# Learned estimates of DFT results for known or invented materials (not calculations)

ML-r2SCAN+rVV10 run on titanium ditelluride contact to monolayer zirconium diselenide finished: unrelaxed work of adhesion = 0.27 J m-2
ML-r2SCAN with HSE06 band edges run on ErZn12/gallium nitride (000-1) interface (remark: this method failed a lab check; 4f levels left out) finished: n-type barrier height = 1.30 eV
ML-DFT (r2SCAN) run on AuTc on amorphous SiO2 (remark: a learned potential made the glass; this method failed a lab check) finished: effective work function = 4.54 eV
ML-hybrid DFT (HSE06) run on K3ScNb2O8 (space group P-3m1, No. 164) finished: ion-clamped dielectric constant = 3.06
ML-HSE06+SOC run on Al0.8125Ga0.1875Sb/AlAs0.3125Sb0.6875 on In0.125Al0.875Sb(001) (remark: this method failed a lab check) finished: conduction band offset (second layer relative to the first layer) = -0.29 eV
an ML model of a dielectric-dependent hybrid+SOC run on La0.5Bi0.5Al0.25Sc0.75O3/KNbO3 on SrTiO3(001) (remark: this method failed a lab check) finished: conduction band offset (second layer relative to the first layer) = -1.71 eV
ML-r2SCAN+rVV10 run on GaInSb2 (space group I-42d), neutral Ga vacancy, Ga-rich finished: defect formation energy = 2.08 eV
ML-DFT (r2SCAN) run on MgZn3Te4 (space group P-43m, No. 215) finished: average electron effective mass = 0.143 m_e